Machine-learning estimates, not calculations

| Formula | Theory | Remark | Work of separation [J/m²] |
|---|---|---|---|
| P4/mmm TiAl(001) on Pbcm PbO(100) | estimated r²SCAN+rVV10 | this method failed a lab check: work of separation | 1.32 |
| Li2Te(111) [Fm-3m]/SnO2(110) [P42/mnm] interface | estimated r²SCAN+rVV10 | - | 0.87 |